ML estimates for known or invented materials (not calculations)

SrB2O4 (R-3c) was studied in ML-r2SCAN meta-GGA, where its electron-polaron mass m_pol equals 1.1 m0.
Within ML-r2SCAN meta-GGA, Ba5Cu4Ag6Sn5Se20 (P21, no. 4) is found to have an electron-polaron mass m_pol of 0.21 m0.